Predictions of a model fitted to DFT for real and hypothetical materials (not first-principles results):

Calculations on CsFeN₂O₇(001) surface (P2₁/c, monoclinic) (from the bulk band edges) with ML-hybrid DFT (HSE06) yield an ionization potential (IP) of 8.0 eV. Calculations on Sr₂Ca₂P₂O(116) surface (I4/mmm, tetragonal) (from the bulk band edges) with ML-r²SCAN+rVV10 yield an ionization potential (IP) of 3.0 eV. With ML-DFT (r2SCAN), we obtain for Sr₃Ti₂Ga₆O₁₆(001) surface (P1̄, triclinic) (from the bulk band edges) an ionization potential (IP) of 6.5 eV. Calculations on Sc₃GaO₆(213̄4) surface (R3̄, rhombohedral) (from the bulk band edges) with ML-DFT (r2SCAN) yield an ionization potential (IP) of 6.3 eV.